# Surrogate-model predictions for materials that may not exist (not first-principles results)

[ML-DFT (r2SCAN)] orthorhombic Cr₃YSbS₆ (space group Cmcm): imaginary part of the interband dielectric function at 0.75 eV = 7.9
[ML-DFT (r2SCAN)] La4Ga2Ni4Sn8Au3 (space group P4/nmm): imaginary part of the interband dielectric function at 0.75 eV = 37.2
[ML-DFT (r2SCAN)] tetragonal Ni₈Sr₂P₃O₃ (space group P4/mmm): imaginary part of the interband dielectric function at 0.75 eV = 27.2
[ML-DFT (r2SCAN)] monoclinic Y₃F₃PdAg₂ (space group Cm): imaginary part of the interband dielectric function at 0.75 eV = 12.4
[ML-DFT (r2SCAN)] rhombohedral Bi₈PTe₄O₃ (space group R3̄m): imaginary part of the interband dielectric function at 0.75 eV = 18.1
[ML-DFT (r2SCAN)] tetragonal Ni₄HfCaAs₄ (space group P4/mmm): imaginary part of the interband dielectric function at 0.75 eV = 38.7
[ML-DFT (r2SCAN)] orthorhombic W₂RhTi (space group Fmm2): imaginary part of the interband dielectric function at 0.75 eV = 51.0
[ML-DFT (r2SCAN)] orthorhombic Rh₃IrV₈Mg₃La₁₁ (space group Fmmm): imaginary part of the interband dielectric function at 0.75 eV = 54
[ML-DFT (r2SCAN)] tetragonal YBa₄Si₃ (space group I4/mcm): imaginary part of the interband dielectric function at 0.75 eV = 7.9
[ML-DFT (r2SCAN)] TiRu4Ga5 (space group P4/nmm): imaginary part of the interband dielectric function at 0.75 eV = 33.5
[ML-DFT (r2SCAN)] orthorhombic PtSr (space group Pnma): imaginary part of the interband dielectric function at 0.75 eV = 27.1
[ML-DFT (r2SCAN)] orthorhombic GaRh₄Mn₃ (space group Pmmm): imaginary part of the interband dielectric function at 0.75 eV = 42.6
[ML-DFT (r2SCAN)] tetragonal YMg₃Ga₆SiPt₅ (space group P4/mmm): imaginary part of the interband dielectric function at 0.75 eV = 55
[ML-DFT (r2SCAN)] trigonal ZnGa₂Zr₂ (space group P3̄m1): imaginary part of the interband dielectric function at 0.75 eV = 36.7
[ML-DFT (r2SCAN)] orthorhombic PtNiMg₄La₂ (space group Amm2): imaginary part of the interband dielectric function at 0.75 eV = 41.3
[ML-DFT (r2SCAN)] La2MgIr (space group P21/m): imaginary part of the interband dielectric function at 0.75 eV = 50.5